ML estimates for materials that may not exist (not first-principles results)

With ML-r²SCAN+rVV10, we obtain for ZnIn2Te4(100) on top of As2O5(100) (remark: this method failed a lab check) an ideal work of separation of 0.95 J/m2. Calculations on amorphous Nb92Ti8 oxide with ML-r²SCAN with HSE06's shift (remark: a learned potential made the glass; this method failed a lab check) yield an estimated Tauc optical gap of 4.13 eV.